{"formula": "P-4m2 HgCdTe2(100) [zincblende (110)]/P2_1 HfZrO4(001) [ferroelectric hafnia (100)] interface", "xc": "ML-r2SCAN+rVV10 with HSE06 band edges", "valence band offset of HgCdTe2 with respect to HfZrO4 [eV]": 3.26}
{"formula": "trigonal Co3Sn8Mo3", "sg": "No. 162", "xc": "ML-r2SCAN", "remark": "without LO-TO splitting", "maximum zone-center phonon frequency (no LO-TO splitting) [1/cm]": 267}
{"formula": "(112)-oriented orthorhombic TaCoTe surface", "sg": "No. 62", "xc": "ML-r2SCAN", "WF [eV]": 4.26}
{"formula": "BaPtC2", "sg": "Pmm2", "xc": "ML-PBEsol", "predicted bandgap [eV]": 0.00}
{"formula": "(010)-oriented orthorhombic Li2MnTe3 surface", "sg": "No. 44", "xc": "ML-r2SCAN", "surface energy [J/m²]": 0.21}
{"formula": "In0.9375Al0.0625As0.9375Sb0.0625–ZnTe heterointerface, coherently strained to (001)-oriented GaSb", "xc": "ML-HSE06 + spin-orbit coupling", "remark": "this method failed a lab check", "valence band offset of In0.9375Al0.0625As0.9375Sb0.0625 with respect to ZnTe [eV]": 0.13}
{"formula": "tetragonal FrIr2Ta3O10", "sg": "No. 123", "xc": "ML-r2SCAN", "formation energy per atom [eV per atom]": -2.23}
{"formula": "monoclinic BaSnTe2", "sg": "No. 6", "xc": "ML-r2SCAN+rVV10", "remark": "without LO-TO splitting", "maximum zone-center phonon frequency (no LO-TO splitting) [1/cm]": 138}
{"formula": "(001)-oriented monoclinic LaSc2In3Se6 surface", "sg": "No. 12", "case": "from the bulk band edges", "xc": "ML-r2SCAN+rVV10", "IP [eV]": 3.73}
{"formula": "Ag", "sg": "Fm-3m", "case": "dilute Cu solute", "xc": "ML-r2SCAN", "heat of solution with respect to the pure elemental solute [eV]": 0.42}
{"formula": "trigonal Ba2AgGe", "sg": "No. 162", "xc": "ML-r2SCAN", "formation energy per atom [eV per atom]": -0.43}
{"formula": "LaNi3/GaN(10-10)", "xc": "ML-r2SCAN with HSE06 band edges", "remark": "this method failed a lab check", "electron barrier height [eV]": 1.09}